Formula & Method & Remark & Result \\
\hline
amorphous Ge27As10Te63 & ML-HSE06 & a learned potential made the glass & predicted gap without tail states 1.3 eV \\
Sb₀.₃₈Se₀.₃₂Si₀.₁₉Te₀.₁₁ glass & ML-HSE06 & a learned potential made the glass & predicted gap without tail states 1.6 eV \\
amorphous Si77Mg14Y9 oxynitride with 37% N & ML-HSE06 & a learned potential made the glass & predicted gap with tail states 4.5 eV \\
amorphous As27Si10Ga7Te49Se7 & ML-HSE06 & a learned potential made the glass & predicted gap without tail states 1.5 eV \\
Mg₀.₆₇Al₀.₂Sc₀.₀₇Si₀.₀₆O₁.₂ glass & ML-HSE06 & a learned potential made the glass & predicted gap with tail states 4.7 eV \\
amorphous As87Mg13 oxide & ML-r²SCAN & a learned potential made the glass & predicted gap with tail states 3.2 eV \\
amorphous As37Sb12Te51 & ML-r2SCAN+D3 & a learned potential made the glass & predicted gap without tail states 1.0 eV \\
amorphous Al49Si46Ti5 oxynitride with 7% N & ML-r²SCAN & a learned potential made the glass & predicted gap with tail states 2.9 eV \\
Si₀.₆₃Ti₀.₂₇Sc₀.₁O₁.₉₅ glass & ML-r²SCAN & a learned potential made the glass & predicted gap with tail states 3.3 eV \\
amorphous As60Al21Sr14Ta5 oxide & ML-r²SCAN & a learned potential made the glass & predicted gap with tail states 3.6 eV \\
S₀.₄₄Ge₀.₂₈Te₀.₁₉Sb₀.₀₉ glass & ML-r2SCAN+D3 & a learned potential made the glass & predicted gap without tail states 1.6 eV \\
Sb₀.₄₁S₀.₂₇Se₀.₂₂Ge₀.₁ glass & ML-HSE06 & a learned potential made the glass & predicted gap without tail states 1.8 eV \\
silicon strontium yttrium oxynitride glass (Sr/(Si+Sr+Y) = 0.19, Y/(Si+Sr+Y) = 0.08, N/(N+O) = 0.2) & ML-HSE06 & a learned potential made the glass & predicted gap with tail states 4.6 eV \\
Sn₀.₃₆Te₀.₃₅Se₀.₂₁As₀.₀₈ glass & ML-r2SCAN+D3 & a learned potential made the glass & predicted gap without tail states 1.1 eV \\
amorphous Se84Y16 oxynitride with 14% N & ML-HSE06 & a learned potential made the glass & predicted gap with tail states 3.8 eV \\
amorphous Al47Ta40Ag13 oxide & ML-HSE06 & a learned potential made the glass & predicted gap with tail states 4.7 eV \\